Estimated by a model fitted to DFT

Task: estimate the estimated HSE06 result for one Be atom in an interstitial position with C substituting for Ge as its nearest neighbour in diamond-cubic Ge.
Answer: binding energy (positive if they attract) (Fermi level at the valence band's top) 0.18 eV

Q: What does ML-HSE06 give for an extra Ni atom between lattice sites immediately neighbouring the Fe_i defect in diamond cubic Si (Fd-3m)?
A: The equilibrium binding energy at mid-gap is 0.18 eV.